monoclinic Ni2Te3O8(110) (C2/c, No. 15), from the bulk band edges / ML-HSE06 / VBM depth below vacuum: 6.79 eV
monoclinic Ge(SeO3)2(001) (P21/c, No. 14), from the bulk band edges / ML-HSE06 / VBM depth below vacuum: 8.69 eV
film of Rh2Sb on H-terminated diamond(110) / ML-r²SCAN / interface energy: 0.13 J/m²
Al0.1875Ga0.8125N/In0.1875Al0.8125N on AlN(0001) / ML-HSE06+SOC (remark: this method failed a lab check) / Ev(Al0.1875Ga0.8125N) - Ev(In0.1875Al0.8125N): 0.14 eV
trigonal RbNb3AgSe2Cl13 (P312, No. 149) / ML-r2SCAN+rVV10 / average electron effective mass: 5.4 m0
orthorhombic MgLuON(010) (Pca21, No. 29) / ML-r²SCAN / E_surf: 1.20 J/m²
monoclinic Ba2Ag(PO4)2 (P21/c, No. 14) / ML-r²SCAN / G: 23.3 GPa
hexagonal YbRe3O12 (P63/m, No. 176), at 300 K / ML-r²SCAN / isotopically pure lattice thermal conductivity: 1.05 W m-1 K-1
In(101) [I4/mmm] on InSe(0001) [P-6m2] / ML-r2SCAN+rVV10 with HSE06 band edges (remark: this method failed a lab check) / barrier height ΦBn: -0.28 eV
Ca(001)/fluorite-type PbF2(111) / ML-r2SCAN+rVV10 with HSE06 band edges / barrier height ΦBn: 1.40 eV
GeAsSbSe glass (atomic ratio Ge:As:Sb:Se = 18:17:13:52) / ML-r2SCAN+rVV10 (remark: a learned potential made the glass) / density: 4.69 g/cm^3
trigonal AlZn3Cu6Ir9Pt3 (P-3m1, No. 164) / ML-r²SCAN / E_form: -0.16 eV per atom
SrY2Si3O10 (P-1) / ML-r²SCAN / estimated band gap: 5.69 eV
orthorhombic Rb2AgTaTe4 (Fddd, No. 70) / ML-r2SCAN+rVV10 / E_form: -0.76 eV per atom
crystalline Ru3WC4/a-ZrO2 gate stack / ML-r²SCAN (remark: a learned potential made the glass; this method failed a lab check) / gate electrode EWF: 4.37 eV
Mg3Pb2S2 (R-3m), (10-11) surface / ML-r²SCAN / work function: 3.83 eV
monoclinic Pd2ZnGeO4 (Pc, No. 7) / ML-r2SCAN+rVV10 (remark: without LO-TO splitting) / highest optical phonon frequency at Γ: 754 cm-1
rhombohedral NiSb3O6 (R3, No. 146) / ML-r2SCAN+U / E_form: -1.32 eV per atom
Fe3In2S2 (R-3m) / ML-r²SCAN / αV/3 at 300 K: 18.1 10⁻⁶/K
Fe5Al2Si (I4/mmm) / ML-r²SCAN / estimated band gap: 0.00 eV
Al(001)/rutile-type MgF2(101) / ML-r2SCAN+rVV10 with HSE06 band edges / barrier height ΦBn: 2.68 eV
monoclinic BaMn3GeSe2 (Cm, No. 8) / ML-r2SCAN and r2SCAN+rVV10 / total (electronic + ionic) dielectric constant: 15.4
rhombohedral LiC4(20-25) (R-3m, No. 166) / ML-PBEsol / work function: 3.50 eV
monolayer GaS in contact with Zr(0001) / ML-r2SCAN+rVV10 / unrelaxed W_sep: 5.73 J/m²